Calculated results with some random noise added

Calculations on substitutional N on the Si sublattice beside Bi in place of one Si atom in diamond cubic Si (Fd-3m) with approximate HSE06 yield a binding energy (positive if they attract) (Bi_Si(+1) + N_Si(-1) → Bi_Si–N_Si(0)) of 1.7 eV.
With approximate HSE06, we obtain for a nearest-neighbor pair of Nb in place of one Hf atom and substitutional Ca on the Hf sublattice in m-HfO2 an association energy for Ca_Hf(-2) + Nb_Hf(-1) → Ca_Hf–Nb_Hf(-3) of -0.07 eV.
Calculations on one Mg atom in place of a host Ga atom with the V_As defect as its nearest neighbour in ZB GaAs with approximate HSE06 (remark: v_As can rearrange into a lower defect) yield a binding energy of the 0 complex of 1.19 eV.
With approximate HSE06, we obtain for the V_O-V_O complex in monoclinic ZrO2 a binding energy (positive if they attract) (v_O(0) + v_O(0) → v_O–v_O(0)) of -0.35 eV.
Calculations on P on the Si site paired with a Si vacancy in CoSi2 (fluorite-type) with approximate r2SCAN yield a diffusion barrier (in all three dimensions) of 2.45 eV.
Calculations on an oxygen vacancy next to a missing silicon atom in α-quartz SiO2 with approximate HSE06 yield a binding energy of the complex formed via v_O(0) + v_Si(0) → v_O–v_Si(0) of 4.86 eV.
Calculations on the O_C-Ti_Si complex in 4H-SiC with approximate HSE06 yield a charge-neutral pair binding energy of 1.12 eV.
Calculations on Ta at a site normally held by Hf directly beside the Ga-on-Hf substitution in HfZrO4 (Pc) (an ordered alloy) with approximate HSE06 yield a defect-pair binding energy for Ga_Hf(0) + Ta_Hf(+1) → Ga_Hf–Ta_Hf(+1) of -0.06 eV.
Calculations on interstitial Na diffusion in LaAlO3 (R-3c) (rhombohedral, charge +1) with approximate r2SCAN yield a migration energy (in all three dimensions) of 0.63 eV.
With approximate r2SCAN, we obtain for the interstitial Pt atom with charge 0 in GeO2 (α-quartz) an activation energy for migration (along [0 0 1]) of 0.9 eV.
Calculations on interstitial Li atoms with charge +1 in Al2O3 (C2/m) (θ-phase) with approximate HSE06 yield a migration barrier (along [0 1 0]) of 0.42 eV.
Calculations on In substituting for Ga with Li at a site normally held by Ga as its nearest neighbour in β-Ga2O3 with approximate HSE06 yield an association energy for In_Ga(0) + Li_Ga(-1) → In_Ga–Li_Ga(-1) of 0.21 eV.
Calculations on interstitial As in the -1 charge state in bixbyite Y2O3 with approximate HSE06 yield a migration enthalpy (in all three dimensions) of 1.38 eV.
With approximate HSE06, we obtain for the Ga_i defect next to Fe at a site normally held by Ga in wurtzite GaN (P63mc) (remark: Fe_Ga–Ga_i(+3) has rearranged away from the named sites) a Fermi-level-dependent binding energy at the valence band's top of 1.13 eV.